Output of a DFT surrogate for possibly hypothetical materials (not calculations):

* Sc(0001)–W-terminated WC(0001) interface: ML-r2SCAN+rVV10 (remark: this method failed a lab check) W_sep 3.81 J/m^2
* TiN(001)–Nb2O5(110) interface: ML-r2SCAN+rVV10 with HSE06 band edges electron Schottky barrier 0.55 eV
* monoclinic Na2WMoO6 (P21/c): ML-r2SCAN+U m_h* 2.17 m_e
* rhombohedral MoS2(0001)/orthorhombic Cs2P3(001) heterostructure: ML-r2SCAN+rVV10 with HSE06 band edges hole barrier from the film into the substrate -0.88 eV
* SbAsNi2Se (P3m1): ML-r2SCAN+rVV10 G 31.4 GPa
* tetragonal CuPO3 (P42/mnm), neutral Cu vacancy (VCu), Cu-rich conditions: ML-DFT (r2SCAN) defect formation enthalpy ΔH_f -0.19 eV
* amorphous B0.7Mg0.3O1.35 on monolayer WS2: ML-r2SCAN with hybrid band edges (remark: a learned potential made the glass; this method failed a lab check) conduction-band offset ΔE_c (insulator minus the semiconductor) 2.94 eV
* orthorhombic ZnGeO3 (Cmc21), N on the O site (NO): ML-r2SCAN with HSE06 band edges (remark: further charges may be stable) (0/-1) level relative to the valence band maximum 1.96 eV
* single-layer GeSe contacted by Cu(100): ML-r2SCAN+rVV10 with HSE06 band edges (remark: this method failed a lab check) electron Schottky barrier 0.81 eV
* HfPd3 deposited on Si(100), with Ge segregation: ML-r2SCAN with HSE06 band edges (remark: this method failed a lab check) electron Schottky barrier 0.54 eV
* half-Heusler ZrPtPb: ML-DFT (r2SCAN) ΔH_f -0.91 eV/atom
* bilayer CrSe2: ML-r2SCAN+rVV10 (remark: this method failed a lab check) work of separation W_sep 0.441 J/m^2
* monoclinic Pu2ZnInSb2Te3 (P2/m): ML-DFT (r2SCAN) bulk resistivity at room temperature 119 μΩ cm
* ZrS3 (P21/m), Br on S's site, in the growth that favours it most: ML-r2SCAN+rVV10 with HSE06 band edges (remark: further charges may be stable) E_form (E_F at midgap) 0.89 eV
* junction between InAs and InGaAs (In content 68.75%) grown on InP(001): ML-HSE06 + SOC (remark: this method failed a lab check) hole barrier from the first layer into the second layer 0.10 eV
* triclinic Sr6Ta2O11 (P1), Sr vacancy migration, ion charge: 2, path: the easiest: ML-r2SCAN on a learned potential's paths migration barrier 1.09 eV
* monoclinic Al6AsP5 (Cm), Si on the P site (SiP): an ML model of the study of a defect (r2SCAN+rVV10, against HSE06's band edges) (remark: further charges may be stable) defect formation enthalpy at mid-gap E_F under the growth conditions most favourable to the defect 1.13 eV
* LiMn10O20 (C2/c): ML-r2SCAN+U m_h* 10.1 m_e
* hexagonal AcAl3In12(20-21) slab (P63/mmc): ML-DFT (r2SCAN) vacuum work function 3.88 eV
* monoclinic NaTlRuCl6 (C2): ML-r2SCAN+rVV10 and HSE06 ε_s 7.7
* glassy Si–S (80 at.% Si and 20 at.% S): ML-r2SCAN+D3 (remark: a learned potential made the glass) estimated E_g (without band tails) 1.69 eV
* monoclinic CdPd3O4(201) slab (P21/m): ML-RPBE RPBE E_ad(CO) -1.58 eV
* tetragonal Mg5K2Ga(411) slab (I4/mcm): ML-DFT (r2SCAN) vacuum work function 2.72 eV
* PtI4 in bilayer form: ML-r2SCAN+rVV10 (remark: this method failed a lab check) work of separation W_sep 0.267 J/m^2
* amorphous Ge14Sb7Se79: ML-r2SCAN+rVV10 (remark: a learned potential made the glass) ΔE_f -0.08 eV/atom
* triclinic C14H12ClNO2 (P-1), K on the C site (KC): ML-DD-RSH-CAM (remark: further charges may be stable) (+1/0) level relative to the valence band maximum 2.51 eV
* monoclinic CaMnSiS4 (P21): ML-DFT (r2SCAN) (remark: without LO-TO splitting) highest phonon wavenumber at q = 0 (without LO–TO splitting) 559 cm^-1
* glassy Si0.83Sc0.17O1.915: ML-DFT (r2SCAN) (remark: a learned potential made the glass) formation energy E_f -3.02 eV/atom
* tetragonal NbH11C10NO2 (P4/mmm): ML-r2SCAN+rVV10 G 8.9 GPa
* Pt3Sr/amorphous Al2O3, interfacial oxygen 4.5 nm⁻²: ML-DFT (r2SCAN) (remark: a learned potential made the glass; this method failed a lab check) effective work function 4.62 eV
* monoclinic K2CoSnO4(010) slab (Pc), from the bulk band edges: ML-DFT (r2SCAN) ionisation energy 3.82 eV
* monolayer antimonene on Ru(10-10): ML-r2SCAN+rVV10 rigid work of separation 3.65 J/m^2